Rough figures, taken from calculations and perturbed at random

crystal & system & theory & migration barrier (in all three dimensions) [eV] \\
\hline
GaP & Pt_i with charge 0, zinc-blende & approximate r2SCAN & 1.23 \\